<!-- Ce4Fe(AsS5)2 ML-estimated highest phonon frequency: 336 cm⁻¹ -->
The ML-estimated highest zone-center phonon frequency of KAgC1.92N0.08, for what it's worth, is 2099 wavenumbers.
The ML-estimated highest phonon frequency of Ba0.6Sr1.4Fe0.74Ni0.25Te0.9O6 takes the value 734 cm⁻¹.
Moreover, InSbS (C2/c, #15) has an ML-estimated highest phonon frequency of 282 cm⁻¹.